* Sc6MgTe5 (space group C2/m): ML-r²SCAN+rVV10 interband ε_2 at 1.5 eV 11.2